Ba$_{2}$SrSc$_{3}$Ge$_{2}$O$_{2}$ (space group R3m, rhombohedral)
functional: ML-r²SCAN
free-carrier plasma frequency: 1.96 eV

PtGe on H-terminated diamond(111)
functional: ML-r2SCAN with HSE06 band edges
remark: this method failed a lab check
electron injection barrier: 4.81 eV

TaRu$_{15}$P$_{24}$ (space group P3m1, trigonal)
functional: ML-r²SCAN
modulus of rigidity (G): 133 GPa

NbH$_{10}$N$_{4}$OSe$_{2}$Cl$_{3}$ (space group P1, triclinic)
functional: ML-r2SCAN+rVV10
average electron effective mass: 4.7 m_e